Machine-learning estimates, not calculations

Q: What does ML-estimated r2SCAN give for the +3 state of the interstitial Mn atom in SnO (tetragonal)?
A: The energy barrier for diffusion (excluding formation) is 0.67 eV.

Task: estimate the ML-predicted HSE06 result for a complex of Ti substituting for Al and a Li interstitial in α-Al2O3 (space group R-3c) (remark: shallow levels aren't counted).
Answer: location of ε(+1/0) above the valence band edge 5.41 eV

Q: What does ML-HSE06 give for Mn_In–V_In pair in charge state -3 in In2O3 (bixbyite)?
A: The migration barrier is 2.08 eV.

Task: estimate the ML-HSE06 result for Nb on Ga's site next to W on Ga's site in InGaZnO4 (space group P2/m) (an ordered alloy).
Answer: neutral complex dissociation energy -0.25 eV

Q: What does ML-r2SCAN give for gold migration by the vacancy mechanism in Rh (space group Fm-3m) (fcc, on Rh's site, paired with a vacancy of Rh)?
A: The migration enthalpy is 1.8 eV.

Task: estimate the ML-HSE06 result for interstitial Cu next to interstitial N in diamond cubic Si (space group Fd-3m).
Answer: binding energy for all-neutral constituents 1.65 eV

Q: What does estimated HSE06 give for the Hf_Ga-Ti_Ga pair in wurtzite GaN (space group P63mc) (remark: shallow levels aren't counted)?
A: The thermodynamic +2/+1 level above the valence band is 2.32 eV.

Q: What does ML-predicted HSE06 give for Mg substituting for Hf as a nearest neighbour of the Fe interstitial in monoclinic HfO2?
A: The binding energy for all-neutral constituents is 5.26 eV.

Q: What does ML-estimated HSE06 give for Mg on the La sublattice in the first coordination shell of one Be atom in place of a host La atom in hexagonal La2O3?
A: The binding energy (positive if they attract) (Be_La(+1) + Mg_La(0) → Be_La–Mg_La(+1)) is 0.73 eV.

Q: What does ML-predicted HSE06 give for Cu on the Ga sublattice as a nearest neighbour of O at an interstitial site in zinc-blende GaAs (remark: shallow levels aren't counted)?
A: The 0/-1 level relative to the VBM is 0.26 eV.

Task: estimate the ML-predicted HSE06 result for the Nb_Si-Sn_Si pair in α-quartz SiO2.
Answer: binding energy evaluated at the conduction band's bottom -0.62 eV

Task: estimate the estimated HSE06 result for selenium substituting for nitrogen next to a carbon interstitial in wurtzite AlN.
Answer: neutral-state association energy 2.68 eV